Rough figures, taken from calculations and perturbed at random

hafnium oxide (HfO2) (space group Pca21, orthorhombic), point defect Ta_Hf
functional: approximate HSE
remark: some electrons of Ta_Hf(-3) may be the host's own; some electrons of Ta_Hf(-4) may be the host's own
transition level above valence band (-3/-4): 6.15 eV

monoclinic zirconia (space group P21/c, monoclinic), (C_O–N_O) defect complex
functional: approximate HSE
remark: a level of C_O–N_O may be missing
transition level above valence band (+2/+1): 2.63 eV